Rough figures, taken from calculations and perturbed at random

According to approximate HSE06, a complex of a C atom occupying a N site and Si substituting for B in cubic BN has a ε(+1/0) measured down from the conduction band edge of 5.61 eV.
At the approximate HSE06 level, a complex of the Be_Si substitutional defect and the Ti-on-Si substitution at nearest-neighbour separation in 4H-SiC shows a depth of the 0/-1 level below the CBM of 2.35 eV.